Surrogate-model predictions for possibly hypothetical materials (not first-principles results).

compound; space group; case; theory; remark; result
BaY2F8; C2/m; neutral F vacancy, F-rich; ML-r2SCAN; -; formation energy 6.7 eV
PCl16O8F; Pnma; -; ML-HSE06+D3; -; estimated band gap 3.3 eV
Sr6RhZn; Amm2; -; ML-r2SCAN; -; shear modulus 9 GPa
Hf₇CdN₆; C2/m, no. 12; -; ML-r2SCAN; -; bulk modulus 223 GPa
monolayer SnSe2 on Ru(11-20); -; -; ML-r2SCAN+rVV10; -; unrelaxed work of separation 6.4 J/m²
non-crystalline Se₇₄Si₁₃Te₁₃; -; -; ML-r2SCAN+rVV10; a learned potential made the glass; formation energy -0.1 eV/atom
P-3m1 MgBr2(0001) on F-43m BeS(111)A, fit 3; -; -; ML-r2SCAN+rVV10; this method failed a lab check; work of separation 0.3 J/m²
Zr2RuC6; Pbam; -; ML-r2SCAN; -; plasma frequency 2.5 eV
VW₂Co; P4/mmm, no. 123; -; ML-r2SCAN; -; shear modulus 104 GPa
Cd(0001) on GeO2(0001) (quartz structure); -; -; ML-r2SCAN+rVV10 with HSE06 band edges; -; electron barrier 0.2 eV
TiTa₄W₅; P4/mmm, no. 123; -; ML-r2SCAN; -; plasma frequency 7.1 eV
bilayer Bi2TeSe2; -; -; ML-r2SCAN+rVV10; this method failed a lab check; work of separation 0.29 J/m²